Surrogate-model predictions

- trigonal MgBr<sub>2</sub>(0001)/orthorhombic Ca<sub>3</sub>GeO(110) interface: estimated r2SCAN+rVV10 work of separation 0.39 J/m²
- cubic Th<sub>3</sub>P<sub>4</sub>(110)/hexagonal CdSe(11-20) interface: estimated r2SCAN+rVV10 work of separation 0.69 J/m²
- film of Co(0001) on Si-terminated 312 MAX-structured Ti<sub>3</sub>SiC<sub>2</sub>(0001): estimated r2SCAN+rVV10 (remark: this method has passed no lab check, and failed one on pairs that react) work of separation 4.44 J/m²
- cubic TbMg(100)/cubic ZnGa<sub>2</sub>O<sub>4</sub>(100) interface: estimated r2SCAN+rVV10 (remark: this method failed a lab check: work of separation) work of separation 3.96 J/m²
- orthorhombic Nb<sub>5</sub>B<sub>6</sub>(010)/orthorhombic Co<sub>2</sub>Si(100) interface: estimated r2SCAN+rVV10 work of separation 5.97 J/m²
- cubic Mo<sub>3</sub>Si(100)/rhombohedral Bi<sub>2</sub>Se<sub>3</sub>(0001) interface: estimated r2SCAN+rVV10 (remark: this method failed a lab check: work of separation) work of separation 2.3 J/m²
- cubic FeCo(110)/orthorhombic Ti<sub>6</sub>Ge<sub>5</sub>(011) interface: estimated r2SCAN+rVV10 work of separation 3.96 J/m²
- orthorhombic SrNbO<sub>3</sub>(010)/cubic CaSe(100) interface: estimated r2SCAN+rVV10 (remark: this method failed a lab check: work of separation) work of separation 1.48 J/m²
- Pm-3m MgAg(111) on P4/nmm Ta2Se(001): estimated r2SCAN+rVV10 work of separation 0.75 J/m²
- tetragonal Pt<sub>2</sub>Si(100)/trigonal BaMg<sub>2</sub>As<sub>2</sub>(0001) interface: estimated r2SCAN+rVV10 (remark: this method failed a lab check: work of separation) work of separation 1.66 J/m²
- orthorhombic Cr<sub>3</sub>C(001)/tetragonal ZrH<sub>2</sub>(112) interface: estimated r2SCAN+rVV10 work of separation 3.76 J/m²
- Pm-3n Nb3Sn(110) on Fd-3m Gd2Sn2O7(110): estimated r2SCAN+rVV10 (remark: this method failed a lab check: work of separation) work of separation 2.78 J/m²